Machine-learning estimates, not calculations

formula	space group	case	functional	result
ZrO2	P42/nmc	Ti on interstitial sites, q = +2, tetragonal	ML-predicted r2SCAN	diffusion barrier 2.3 eV
bulk 2H-WSe2	-	I(i) in charge state +3	ML-predicted r2SCAN	rate-limiting migration barrier 1.44 eV
GeO2	P3121	migration of interstitial B, α-quartz, charge +3	ML-r2SCAN	activation energy for migration 0.91 eV
ZnTe	F-43m	+4 state of Zr on interstitial sites, zinc-blende	ML-estimated r2SCAN	rate-limiting migration barrier 1.74 eV
YF3	Pnma	Re on interstitial sites, q = 0, orthorhombic	ML-HSE06	migration enthalpy 1.28 eV
Al2O3	C2/m	+2 state of Ag(i), θ-phase	ML-estimated HSE06	migration barrier 0.57 eV
zinc-blende InP	-	interstitial Ge atom carrying total charge 0	ML-r2SCAN	migration barrier 0.85 eV
CdTe	F-43m	diffusing Se interstitials carrying total charge 0, zinc-blende	ML-r2SCAN	migration energy 0.64 eV
4H-SiC	-	Co atom at an interstitial site in charge state +1	ML-r2SCAN	migration barrier 2.18 eV
zinc-blende ZnS	-	substitutional La on the Zn sublattice diffusing with a Zn vacancy in charge state -1	ML-HSE06	migration energy 1.8 eV
rock-salt MgO	-	diffusing Se interstitials [+2]	ML-HSE06	energy barrier for diffusion (excluding formation) 1.46 eV
C	Fd-3m	Ga migration by the interstitial mechanism, diamond-cubic, charge -1	surrogate HSE06	migration barrier 3.56 eV
Y3Al5O12	Ia-3d	As on O moving with a neighbouring V_O carrying total charge +1, garnet	surrogate r2SCAN	kinetic barrier to long-range diffusion 2.25 eV
ZnSe	F-43m	Si atom at an interstitial site with charge -2, zinc-blende	ML-predicted r2SCAN	long-range migration barrier 0.95 eV
La2O3	-	Pd interstitial [0], hexagonal	surrogate r2SCAN	energy barrier for diffusion (excluding formation) 0.59 eV
fluorite CaF2	-	interstitial Sn atoms in the +4 charge state	estimated r2SCAN	migration enthalpy 2.49 eV
cubic BN	-	Au_i(+1)	ML-r2SCAN	kinetic barrier to long-range diffusion 1.63 eV
rhombohedral LiTaO3	-	diffusing Br interstitials, q = +1	ML-HSE06	long-range migration barrier 1.05 eV
AlAs	F-43m	Pd interstitial [0], zinc-blende	ML-estimated r2SCAN	migration enthalpy 0.42 eV
anatase TiO2	-	Mn_Ti-V_Ti pair in the -1 charge state	ML-r2SCAN	kinetic barrier to long-range diffusion 2.39 eV
HfO2	-	diffusing W interstitials in the +4 charge state, monoclinic	ML-r2SCAN	migration barrier 2.63 eV
orthorhombic disilicon dinitride oxide	-	diffusion of interstitial vanadium, 3+ charge state	estimated r2SCAN	migration barrier 0.82 eV
GaP	-	interstitial Si atoms carrying total charge +2, zinc-blende	ML-estimated r2SCAN	activation energy for migration 1.18 eV
Cu2O	-	+3 state of Sc atom at an interstitial site, cuprite	ML-estimated HSE06	energy barrier for diffusion (excluding formation) 0.66 eV
ZnO	-	vacancy-mediated N_O (V_O partner) carrying total charge -1, wurtzite	ML-predicted r2SCAN	rate-limiting migration barrier 2.72 eV
germanium	-	Cd_Ge + V_Ge complex, q = -2	estimated r2SCAN	diffusion barrier 1.28 eV
Si	-	interstitial Cr atom with charge 0, diamond-cubic	ML-r2SCAN	migration barrier 1 eV
In2O3	Ia-3	Nb on In moving with a neighbouring V_In in charge state -1, bixbyite	ML-r2SCAN	hopping barrier for long-range diffusion 3.1 eV
GaAs	F-43m	Co migration by the interstitial mechanism, zinc-blende, charge 0	estimated r2SCAN	migration energy 0.32 eV
BeO	P63mc	-1 state of diffusing Sb interstitials, wurtzite	estimated HSE06	kinetic barrier to long-range diffusion 1.58 eV
β-Ga₂O₃	-	interstitial vanadium diffusion, doubly positive	estimated HSE06	migration barrier 0.88 eV
Sc2O3	-	Y interstitial [+3], bixbyite	ML-predicted r2SCAN	rate-limiting migration barrier 2.15 eV